Pd$_{10}$Ga$_3$Ca$_2$Ba$_3$ in No. 8 / ML-r2SCAN meta-GGA / interband imaginary permittivity ε″ at 0.75 eV 38.7
Co$_2$SrSi in No. 194 / ML-r2SCAN meta-GGA / interband imaginary permittivity ε″ at 0.75 eV 10.2
NdPtGa in Pnma / ML-r2SCAN meta-GGA / interband imaginary permittivity ε″ at 0.75 eV 60
Y2Rh4Si3Sn in P-4m2 / ML-r2SCAN meta-GGA / interband imaginary permittivity ε″ at 0.75 eV 46.2
Rh$_2$NiMgP in No. 123 / ML-r2SCAN meta-GGA / interband imaginary permittivity ε″ at 0.75 eV 35.7
Rh$_4$ZrMgLa$_2$ in No. 166 / ML-r2SCAN meta-GGA / interband imaginary permittivity ε″ at 0.75 eV 49.5
AuRh$_2$Pd$_2$Cr$_4$Li$_2$ in No. 123 / ML-r2SCAN meta-GGA / interband imaginary permittivity ε″ at 0.75 eV 57
Ir$_2$La$_5$Ge$_5$ in No. 12 / ML-r2SCAN meta-GGA / interband imaginary permittivity ε″ at 0.75 eV 40.9
AgPd$_5$Sc$_4$ in No. 123 / ML-r2SCAN meta-GGA / interband imaginary permittivity ε″ at 0.75 eV 33.6
MoMnNbGe in No. 216 / ML-r2SCAN meta-GGA / interband imaginary permittivity ε″ at 0.75 eV 36.6
Al$_2$Ga$_2$La$_5$ in No. 2 / ML-r2SCAN meta-GGA / interband imaginary permittivity ε″ at 0.75 eV 46.5
CrNp$_2$V in No. 123 / ML-r2SCAN meta-GGA / interband imaginary permittivity ε″ at 0.75 eV 55
RhCo$_2$Ti$_3$ in No. 164 / ML-r2SCAN meta-GGA / interband imaginary permittivity ε″ at 0.75 eV 36.3
La$_{16}$Sb$_7$Pd$_6$Rh$_{18}$ in No. 164 / ML-r2SCAN meta-GGA / interband imaginary permittivity ε″ at 0.75 eV 35.9
AuIrBaTa in No. 5 / ML-r2SCAN meta-GGA / interband imaginary permittivity ε″ at 0.75 eV 22.6
Ti$_3$RbN$_4$ in No. 11 / ML-r2SCAN meta-GGA / interband imaginary permittivity ε″ at 0.75 eV 6.0
Al$_2$Ag$_4$Y$_3$ in No. 12 / ML-r2SCAN meta-GGA / interband imaginary permittivity ε″ at 0.75 eV 50.2
AlMgCu$_2$ in No. 8 / ML-r2SCAN meta-GGA / interband imaginary permittivity ε″ at 0.75 eV 26.8
Hg$_3$TlSe$_2$ in No. 12 / ML-r2SCAN+rVV10 / interband imaginary permittivity ε″ at 0.75 eV 3.10
Pt$_2$Co$_3$La$_6$Ca$_4$Ba$_2$ in No. 123 / ML-r2SCAN meta-GGA / interband imaginary permittivity ε″ at 0.75 eV 42.3
Co$_5$AuCa$_6$ in No. 65 / ML-r2SCAN meta-GGA / interband imaginary permittivity ε″ at 0.75 eV 30.1
CaIrW$_2$ in No. 25 / ML-r2SCAN meta-GGA / interband imaginary permittivity ε″ at 0.75 eV 28.6
Er₂RhSi₂B in Fddd, No. 70 / ML-r2SCAN+rVV10 / interband imaginary permittivity ε″ at 0.75 eV 31.3
AlYEu in No. 194 / ML-r2SCAN meta-GGA / interband imaginary permittivity ε″ at 0.75 eV 34.0